Crystal  Symmetry  System  Method  Result
NbLa2Zr2N5  C2/m  (40-3) surface  ML-r2SCAN meta-GGA  electron work function 1.8 eV
tetragonal SbGaS2  I-42d  Sb hopping between interstitial positions, ion charge: 1, path: the easiest  ML-r²SCAN on a learned potential's paths  migration barrier E_m 0.4 eV